Within ML-r2SCAN, HfSn3O8 (10-10) [P321] is found to have an E_vac − E_VBM of 7.5 eV.

SrYFeO4 [I4mm] was studied in ML-r2SCAN+U (remark: without LO-TO splitting), where its highest Γ-point phonon frequency equals 661 cm⁻¹.

PdPb2/c-BN (001) was studied in ML-r2SCAN with HSE06 band edges (remark: this method failed a lab check), where its ΦBn equals 3.0 eV.

Ca2LaTa12Zn3Rh4 [P4mm] was studied in ML-r2SCAN, where its resistivity ρ at 300 K equals 42 μΩ-cm.